Surrogate-model predictions (not calculations):

[ML-r2SCAN] AgAuHf2O4 (P-6m2), at 300 K: upper cut-off frequency enclosing 50% of the integrated spectral thermal conductivity κ(ω) = 67 cm-1
[ML-r2SCAN] BiGaAl2O6 (C2/c), at 300 K: upper cut-off frequency enclosing 50% of the integrated spectral thermal conductivity κ(ω) = 52 cm-1
[ML-r2SCAN] ZrSnF6 (Fm-3m), at 300 K: upper cut-off frequency enclosing 50% of the integrated spectral thermal conductivity κ(ω) = 84 cm-1
[ML-r2SCAN] BaScIO₆ (P312), temperature: 300 K: upper cut-off frequency enclosing 50% of the integrated spectral thermal conductivity κ(ω) = 59 cm-1
[ML-r2SCAN+U] CoSc₂HfO₈ (Cmmm), temperature: 300 K: upper cut-off frequency enclosing 50% of the integrated spectral thermal conductivity κ(ω) = 83 cm-1
[ML-r2SCAN] Cu2GaTbSe4 (I-4), at 300 K: upper cut-off frequency enclosing 50% of the integrated spectral thermal conductivity κ(ω) = 26 cm-1
[ML-r2SCAN+U] Na₃Al₂Fe₈Ag₃O₂₄ (P1̄), temperature: 300 K: upper cut-off frequency enclosing 50% of the integrated spectral thermal conductivity κ(ω) = 59 cm-1
[ML-r2SCAN] K4ZrO4 (P-1), at 300 K: upper cut-off frequency enclosing 50% of the integrated spectral thermal conductivity κ(ω) = 41 cm-1
[ML-r2SCAN+rVV10] NaLuTe₂ (R3̄m), temperature: 300 K: upper cut-off frequency enclosing 50% of the integrated spectral thermal conductivity κ(ω) = 47 cm-1
[ML-r2SCAN+U] P₂O₃F (Amm2), temperature: 300 K: upper cut-off frequency enclosing 50% of the integrated spectral thermal conductivity κ(ω) = 69 cm-1
[ML-r2SCAN+rVV10] Pd2O3 (R-3), at 300 K: upper cut-off frequency enclosing 50% of the integrated spectral thermal conductivity κ(ω) = 72 cm-1
[ML-r2SCAN+rVV10] KAl₃AtI₉ (Pm3̄m), temperature: 300 K: upper cut-off frequency enclosing 50% of the integrated spectral thermal conductivity κ(ω) = 18 cm-1
[ML-r2SCAN] Ba₃RuH₆O (P4/mbm), temperature: 300 K: upper cut-off frequency enclosing 50% of the integrated spectral thermal conductivity κ(ω) = 46 cm-1
[ML-r2SCAN] CaPtCrO6 (Cmce), at 300 K: upper cut-off frequency enclosing 50% of the integrated spectral thermal conductivity κ(ω) = 70 cm-1
[ML-r2SCAN] BaInF₅ (C2/c), temperature: 300 K: upper cut-off frequency enclosing 50% of the integrated spectral thermal conductivity κ(ω) = 47 cm-1
[ML-r2SCAN] NaMgTaO₄ (Cmcm), temperature: 300 K: upper cut-off frequency enclosing 50% of the integrated spectral thermal conductivity κ(ω) = 65 cm-1